Estimated by a model fitted to DFT

At the ML-estimated r²SCAN+rVV10 level, cubic Yb(100)/orthorhombic Ru₂Si(001) shows a W_sep of 2.75 J/m^2.
According to ML-estimated r²SCAN+rVV10, Fm-3m Rh(100) on Fd-3m ZnAl2O4(100) (remark: this method failed a lab check: work of separation) has a W_sep of 1.83 J/m^2.
At the ML-estimated r²SCAN+rVV10 level, CsCl-type TbZn(100)/δ-Ni₂Si(001) shows a W_sep of 3.76 J/m^2.
At the ML-estimated r²SCAN+rVV10 level, cubic Ir(100)/hexagonal LaSeF(101̄0) (remark: this method failed a lab check: work of separation) shows a W_sep of 0.75 J/m^2.
At the ML-estimated r²SCAN+rVV10 level, hexagonal NbAu₂(101̄0)/orthorhombic NbB(001) shows a W_sep of 5.18 J/m^2.
According to ML-estimated r²SCAN+rVV10, Bi(0001) on Y2Si2O7(111) (thortveitite structure) (remark: this method failed a lab check: a work of adhesion's change between two substrates) has a W_sep of 0.35 J/m^2.
According to ML-estimated r²SCAN+rVV10, fcc Au(100)/rhombohedral GeTe(112̄0) (remark: this method failed a lab check: work of separation) has a W_sep of 1.4 J/m^2.
At the ML-estimated r²SCAN+rVV10 level, body-centered tetragonal In(101)/L12 NbIr₃(100) shows a W_sep of 3.75 J/m^2.
According to ML-estimated r²SCAN+rVV10, hexagonal Nb₄AlC₃(0001)/hexagonal Ta₂AlC(0001) has a W_sep of 6.14 J/m^2.
According to ML-estimated r²SCAN+rVV10, P3121 GeO2(10-10) on Fm-3m K2SiF6(111) has a W_sep of 0.55 J/m^2.
According to ML-estimated r²SCAN+rVV10, tetragonal MoO₂(001)/tetragonal K₂HgO₂(001) (remark: this method failed a lab check: work of separation) has a W_sep of 0.79 J/m^2.
At the ML-estimated r²SCAN+rVV10 level, tetragonal CuAl₂(101)/fluorite CaF₂(111) (remark: this method failed a lab check: work of separation) shows a W_sep of 0.38 J/m^2.
At the ML-estimated r²SCAN+rVV10 level, fcc Th(100)/cubic MgAu(110) shows a W_sep of 2.17 J/m^2.
According to ML-estimated r²SCAN+rVV10, P63/mmc Re(10-11) on P-3m1 CaMg2N2(10-11) (remark: this method failed a lab check: work of separation) has a W_sep of 1.87 J/m^2.
According to ML-estimated r²SCAN+rVV10, tetragonal ZrS(001)/hexagonal Re(0001) has a W_sep of 2.23 J/m^2.
At the ML-estimated r²SCAN+rVV10 level, cubic CoSi₂(111)/orthorhombic MgSiN₂(100) (remark: this method failed a lab check: work of separation) shows a W_sep of 1.97 J/m^2.
According to ML-estimated r²SCAN+rVV10, orthorhombic InS(100)/tetragonal ZnSnP₂(110) has a W_sep of 0.81 J/m^2.
According to ML-estimated r²SCAN+rVV10, orthorhombic CoB(110)/cubic GaAs(110) (remark: this method failed a lab check: work of separation) has a W_sep of 2.47 J/m^2.
At the ML-estimated r²SCAN+rVV10 level, R-3 MnTiO3(0001) on P63/mmc GaSe(0001) shows a W_sep of 0.38 J/m^2.
According to ML-estimated r²SCAN+rVV10, hexagonal Mg(101̄1)/orthorhombic PtGe(001) has a W_sep of 2.21 J/m^2.
According to ML-estimated r²SCAN+rVV10, Pm-3m PdCu3(111) on Pn-3m SiC2N4(111) (remark: this method failed a lab check: work of separation) has a W_sep of 1.34 J/m^2.
At the ML-estimated r²SCAN+rVV10 level, Pbca PdSe2(001) on F-43m SiGe(110) shows a W_sep of 0.69 J/m^2.
At the ML-estimated r²SCAN+rVV10 level, monoclinic Ta₂Se₃(101̄)/trigonal SrZn₂P₂(0001) (remark: this method failed a lab check: work of separation) shows a W_sep of 0.45 J/m^2.
At the ML-estimated r²SCAN+rVV10 level, fcc Co(111)/cubic CoO(100) (remark: this method failed a lab check: work of separation) shows a W_sep of 1.19 J/m^2.